Predictions of a model fitted to DFT for known or invented materials (not calculations).

We ran ML-r2SCAN shifted to the HSE06 gap on K2BeSiS4 (C2/c) and found that its estimated E_onset − E_g is 0.467 eV.
We ran ML-r2SCAN+U shifted to the HSE06 gap on Li4O5 (Cmcm) and found that its estimated E_onset − E_g is 0.308 eV.
We ran ML-r2SCAN shifted to the HSE06 gap+SOC on Fr3AgF4 (Cmmm) and found that its estimated E_onset − E_g is 0.990 eV.
When Ca5Sb2As (Pnma) is calculated with ML-r2SCAN+rVV10 shifted to the HSE06 gap, the estimated E_onset − E_g is 0.259 eV.
We ran ML-r2SCAN+rVV10 shifted to the HSE06 gap on Te18P6H24N2O17F4 (P-1) and found that its estimated E_onset − E_g is 0.121 eV.
When Al3Cd3GaCu2Te9 (P21) is calculated with ML-r2SCAN+rVV10 shifted to the HSE06 gap, the estimated E_onset − E_g is 0.171 eV.
When Mo3S2Se4 (P-6m2) is calculated with ML-r2SCAN shifted to the HSE06 gap+SOC, the estimated E_onset − E_g is 0.588 eV.
We ran ML-r2SCAN+rVV10 shifted to the HSE06 gap on C2H4N8O2Cs2 (P21/c) and found that its estimated E_onset − E_g is 0.067 eV.
We ran ML-r2SCAN shifted to the HSE06 gap on SrMo2O4 (Pbcm) and found that its estimated E_onset − E_g is 0.238 eV.
We ran ML-r2SCAN+U+rVV10 shifted to the HSE06 gap on SnHCl3 (P-1) and found that its estimated E_onset − E_g is 0.151 eV.
When C19H16ClNS (P21) is calculated with ML-r2SCAN+rVV10 shifted to the HSE06 gap, the estimated E_onset − E_g is 0.043 eV.
We ran ML-r2SCAN+U shifted to the HSE06 gap on MgFeNiPdCl9 (Pmmn) and found that its estimated E_onset − E_g is 0.139 eV.